Estimated by a model fitted to DFT

Na on Cd's site next to Se on Te's site in zinc-blende CdTe (F-43m) was studied in ML-HSE06, where its binding energy of the complex (energy cost of separating the pair) for (Na_Cd-Se_Te)⁻¹ from Na_Cd⁻¹ + Se_Te⁰ equals 0.29 eV.
Within ML-predicted HSE06, the La-C pair (La_In–C_P) in cubic indium phosphide (#216) is found to have a binding energy of the complex (energy cost of separating the pair) for neutral pair from neutral constituents of 0.28 eV.
Within estimated HSE06, the Fe-As pair (Feᵢ–As_Si) in c-silicon is found to have a binding energy of the complex (energy cost of separating the pair) for (As_Si-Feᵢ)⁺² from As_Si⁺¹ + Feᵢ⁺¹ of -0.45 eV.
Within surrogate HSE06, the Al-Ag pair (Al_Ga–Ag_Ga) in α-gallium nitride is found to have a binding energy of the complex (energy cost of separating the pair) for (Ag_Ga-Al_Ga)⁻¹ from Ag_Ga⁻¹ + Al_Ga⁰ of 0.08 eV.
Within surrogate HSE06, the P-O pair (P_O–O_Zn) in wurtzite zinc oxide is found to have a binding energy of the complex (energy cost of separating the pair) for (O_Zn-P_O)⁺¹ from O_Zn⁺¹ + P_O⁰ of 3.41 eV.
Within estimated HSE06, the In-Ga pair (In_Zn–Ga_Zn) in zinc-blende ZnS (#216) is found to have a binding energy of the complex (energy cost of separating the pair) for E_F = E_v + E_g/2 of -0.31 eV.
Within ML-estimated HSE06, the As-Al pair (As_Ga–Al_Ga) in IGZO (#10) (alloy with ordered site occupancy) is found to have a binding energy of the complex (energy cost of separating the pair) for (Al_Ga-As_Ga)⁺² from Al_Ga⁰ + As_Ga⁺² of 0.03 eV.
Within ML-estimated HSE06, the W-O pair (W_Sn–O_Sn) in rutile tin dioxide is found to have a binding energy of the complex (energy cost of separating the pair) for neutral pair from neutral constituents of 2.09 eV.
Within ML-predicted HSE06, the Mg-Ca pair (Mg_Zr–Ca_Zr) in zircon (ZrSiO₄) is found to have a binding energy of the complex (energy cost of separating the pair) for (Ca_Zr-Mg_Zr)⁰ from Ca_Zr⁰ + Mg_Zr⁰ of 0.92 eV.
The Be-Re pair (Beᵢ–Re_Hf) in baddeleyite-type hafnia was studied in estimated HSE06, where its binding energy of the complex (energy cost of separating the pair) for (Re_Hf-Beᵢ)⁰ from Re_Hf⁰ + Beᵢ⁰ equals 0.83 eV.
The P-Ge pair (P_Si–Ge_Si) in 3C-silicon carbide was studied in ML-estimated HSE06, where its binding energy of the complex (energy cost of separating the pair) for neutral pair from neutral constituents equals -0.01 eV.
Within surrogate HSE06, the Cl-Hf pair (Clᵢ–Hf_Ca) in calcium fluoride (#225) is found to have a binding energy of the complex (energy cost of separating the pair) for neutral pair from neutral constituents of 4.58 eV.